| crystal | space group | functional | electronic part of the relative permittivity (ε_el) |
|---|---|---|---|
| AlSI7 | Pc | ML-HSEsol | 4.62 |